Read every value below as a machine-learned estimate of what the stated method would give, not as a calculation or measurement. Some random noise has been added.

What does ML-HSE06 give for the defect-pair binding energy of the nearest-neighbour pair of interstitial C and the Hf interstitial in hexagonal La2O3 (remark: all defects neutral)? 3.5 eV.
Method: ML-HSE06; property: neutral-pair binding energy; structure: a complex of a vacant Zr site and the Pt-on-Zr substitution at nearest-neighbour separation in Hf0.5Zr0.5O2 in hafnia's polar orthorhombic form, with Hf and Zr in alternate (001) planes; value: 0.57 eV.
Next is a single Cl interstitial adjacent to Se at a site normally held by S in MoS2 (P63/mmc), where ML-HSE06 puts the complex binding energy (sum of the two neutral formation energies minus that of the neutral pair) at 0.23 eV.
Going by ML-HSE06, the defect-defect binding energy for the first-neighbour pair formed by Bi on the N sublattice and Y on the Si sublattice in Si3N4 (P63/m) (remark: all defects neutral) should be 3.7 eV.
We report the ML-HSE06 binding energy (separated minus paired, all defects neutral) for one Zn atom adsorbed on the sheet immediately neighbouring Ge substituting for W in monolayer WSe2 as 2.3 eV.
At the ML-HSE06 level, the defect-pair binding energy for SiC (P63mc) with Na on the Si sublattice sitting right next to one Mo atom in place of a host Si atom (remark: all defects neutral) is 1.6 eV.
Property: pair binding energy (energy of the isolated neutral defects minus that of the neutral pair); system: N occupying one As site directly beside the Co_Al substitutional defect in zinc-blende AlAs; ML-HSE06 value: 0.3 eV.
